- SiAsS₃ (R3̄), 300 K: ML-r2SCAN+rVV10 lattice contribution to the thermal conductivity 3.14 W m-1 K-1
- CuFeF₄ (P2₁/c), 300 K: ML-r2SCAN+rVV10 lattice contribution to the thermal conductivity 2.85 W m-1 K-1
- CsZn₄As₃ (P4/mmm), 300 K: ML-DFT-r2SCAN lattice contribution to the thermal conductivity 1.52 W m-1 K-1
- LiMgN (Pnma), 300 K: ML-DFT-r2SCAN lattice contribution to the thermal conductivity 10.1 W m-1 K-1
- SrBr₂ (Fm3̄m), 300 K: ML-DFT-r2SCAN lattice contribution to the thermal conductivity 2.05 W m-1 K-1
- ZnSiO₃ (R3̄), 300 K: ML-DFT-r2SCAN lattice contribution to the thermal conductivity 12.3 W m-1 K-1
- Fr₅Ca₃Ag₄Bi₂As₃ (Pnma), 300 K: ML-DFT-r2SCAN lattice contribution to the thermal conductivity 0.42 W m-1 K-1
- Sr₂TiSnO₆ (P3̄), 300 K: ML-DFT-r2SCAN lattice contribution to the thermal conductivity 2.58 W m-1 K-1
- CaPr2CoS5 (P1), at 300 K: ML-DFT-r2SCAN lattice contribution to the thermal conductivity 1.20 W m-1 K-1
- La₂MoPt₂Au₂O₁₀ (P1̄), 300 K: ML-DFT-r2SCAN lattice contribution to the thermal conductivity 4.4 W m-1 K-1
- HfZr₃Mn₄Se₄S₁₂ (I4̄), 300 K: ML-r2SCAN+rVV10 lattice contribution to the thermal conductivity 1.89 W m-1 K-1
- La₃Al₂Ga₃O₁₂ (Ia3̄d), 300 K: ML-DFT-r2SCAN lattice contribution to the thermal conductivity 7.9 W m-1 K-1
- Rb5CuSi2Sb3As3 (P-1), at 300 K: ML-r2SCAN+rVV10 lattice contribution to the thermal conductivity 0.52 W m-1 K-1
- CaNb(AsO₄)₃ (R3c), 300 K: ML-DFT-r2SCAN lattice contribution to the thermal conductivity 1.18 W m-1 K-1
- SiAsSe₃ (R3̄), 300 K: ML-r2SCAN+rVV10 lattice contribution to the thermal conductivity 1.85 W m-1 K-1
- MnFeZr2O5N (P31m), at 300 K: ML-r2SCAN+U lattice contribution to the thermal conductivity 6.8 W m-1 K-1
- Ga₄Cu₂Sb₂Te₃Se₃S₂ (C2), 300 K: ML-DFT-r2SCAN lattice contribution to the thermal conductivity 3.04 W m-1 K-1
- MgGe(BO3)2 (R-3), at 300 K: ML-DFT-r2SCAN lattice contribution to the thermal conductivity 20.4 W m-1 K-1
- LiZnAs (P6̄m2), 300 K: ML-r2SCAN+rVV10 lattice contribution to the thermal conductivity 4.4 W m-1 K-1
- AlInGaP3 (P-1), at 300 K: ML-r2SCAN+rVV10 lattice contribution to the thermal conductivity 25.9 W m-1 K-1
- Cs₂CaP₂O₆ (Cm), 300 K: ML-r2SCAN+U lattice contribution to the thermal conductivity 1.25 W m-1 K-1
- RaMnPF (P4/nmm), 300 K: ML-DFT-r2SCAN lattice contribution to the thermal conductivity 6.2 W m-1 K-1
- triclinic NiV₂O₆, 300 K: ML-r2SCAN+U lattice contribution to the thermal conductivity 6.1 W m-1 K-1
- CuCoF₅ (C2/c), 300 K: ML-r2SCAN+U lattice contribution to the thermal conductivity 2.46 W m-1 K-1